Assume the ML-estimated band gap of CuIn0.97Al0.03Se2 is 1.04 eV.
For the model, Ba0.77Sr2.84La0.16Bi2.23Se8 gets an ML-estimated energy gap of 1.4 electronvolts.
CuS1.9Se0.1O6F2 (ML-estimated band gap: 3.2 electron volts)
Right, the ML-estimated band gap of the cadmium indium sulfide Cd2In2S5 is 2.56 electronvolts.
the sodium indium tungsten oxide NaInW2O6 datasheet
ML-estimated band gap E_g (typ.): 2.0 eV
The ML-estimated forbidden gap shown by Co0.2Mn0.8Ta2O5.85N0.1 is 3.32 eV.
In the potassium lithium chloride K0.02Li0.98Cl, ML-estimated band gap is 9.30 eV.
Similarly, the ML-estimated fundamental gap of the tin cobalt sulfide Sn0.95Co0.05S2 is 2.08 eV.
Among its properties, Cu0.4Ag0.1GePb1.75S4 has an ML-estimated band gap of 1.88 eV.
If I recall correctly, VGaTe2Se8 has an ML-estimated band gap of 1.16 electronvolts.
Typical ML-estimated band-gap energy of Hg3BiS4Br: 1.96 eV
the iron lead tungsten selenide Fe2Pb3WSe9 (room temperature) — ML-estimated band gap: 1.0 eV